These calculated values have been blurred a little, so none is exact

| Formula | Space group | Case | Method | Remark | Result |
|---|---|---|---|---|---|
| monoclinic Ga2O3 | - | nearest-neighbor pair of a Ga atom at an interstitial site and a N_O substitution | approximate HSE06 | - | binding energy for N_O(-1) + Ga_i(+1) → N_O–Ga_i(0) 1.24 eV |
| antiferrodistortive SrTiO3 | - | O vacancy next to a V_Sr vacancy | approximate HSE06 | sensitive to the host's soft mode; the perfect host can distort, which the reference lacks; the host may rearrange around v_Sr(0) | binding energy of the neutral pair 5.71 eV |
| polar orthorhombic HfO2 | - | Al on the Hf site paired with Ta on the Hf site | approximate HSE06 | some electrons of Al_Hf–Ta_Hf(-8) may be the host's own; Al_Hf–Ta_Hf(-8) may not be converged; some electrons of Ta_Hf(-5) may be the host's own; Ta_Hf(-5) may not be converged | binding energy of the -8 complex 0.23 eV |
| HfZrO4 | Pc | nearest-neighbor pair of a hydrogen interstitial and tungsten at a hafnium site, an ordered alloy | approximate HSE06 | - | fixed-charge binding energy for W_Hf(+1) + H_i(+1) → W_Hf–H_i(+2) -0.16 eV |